Machine-learning estimates for possibly hypothetical materials (not first-principles results):

Calculations on tetragonal AgCo2Mn3Pt3Sr4 (#99) with ML-r2SCAN yield an incompressibility of 59 GPa.

With ML-r2SCAN, we obtain for orthorhombic GaHg3 (#62) an incompressibility of 30.2 GPa.